# Surrogate-model predictions (not first-principles results)

ScCo contact on GaN(10-10) / ML-r²SCAN with HSE06 band edges (remark: this method failed a lab check) / electron barrier: 0.64 eV
amorphous Ta56Sb44 oxide / ML-r²SCAN (remark: a learned potential made the glass) / formation energy: -2.39 eV/atom
Cd₃O₂S (Cc, #9) / ML-HSE / predicted band gap: 1.08 eV
TaPd₃ contact on H-terminated diamond(110) / ML-r²SCAN with HSE06 band edges (remark: this method failed a lab check) / electron barrier: 4.87 eV